Calculated results with some random noise added

crystal & system & theory & remark & binding energy (positive if they attract) (N_O(0) + v_Ga(-3) → N_O–v_Ga(-3)) [eV] \\
\hline
β-Ga2O3 & Ga vacancy beside N at an O site & approximate HSE06 & N_O–v_Ga can rearrange into a lower defect; v_Ga can rearrange into a lower defect & -0.29 \\